Machine-learning estimates, not calculations

Pcca BiGaO3(001) on Fm-3m KI(110) / ML-r2SCAN+rVV10 / interfacial work of separation: 0.39 J m-2
rhombohedral Bi(01-12)/hexagonal Hf5Ge3(10-10) stack / ML-r2SCAN+rVV10 / interfacial work of separation: 2.34 J m-2
β-Ta2N(0001)/hexagonal Hf3Al3C5(0001) stack / ML-r2SCAN+rVV10 / interfacial work of separation: 3.88 J m-2
C15 ZrW2(110)/cubic TbHg(110) stack / ML-r2SCAN+rVV10 / interfacial work of separation: 3.46 J m-2